| compound | method | remark | result |
|---|---|---|---|
| cubic MgPd (110) on pyrochlore La2Zr2O7 (110) | ML-r2SCAN+rVV10 with HSE06 band edges | this method failed a lab check | barrier height ΦBn 1.77 eV |
| L12 CuAu3 (110) on top of loellingite FeAs2 (101) | ML-r2SCAN+rVV10 | this method failed a lab check | work of interfacial separation 2.33 J m⁻² |
| amorphous (SiO2)0.802(Y2O3)0.198 | ML-DFT-r2SCAN | a learned potential made the glass | estimated E_gap (incl. tail states) 4.72 eV |
| P-3m1 TiS2(0001) on Fm-3m YN(100) | ML-r2SCAN+rVV10 with HSE06 band edges | - | valence band offset of TiS2 with respect to YN -0.01 eV |